* Li2O in Pn-3m, neutral Li vacancy, Li-rich: ML-r2SCAN meta-GGA formation energy 3.2 eV
* intermetallic Cs3RbCd2Pb2 in Pm, no. 6: ML-r2SCAN meta-GGA static dielectric constant 15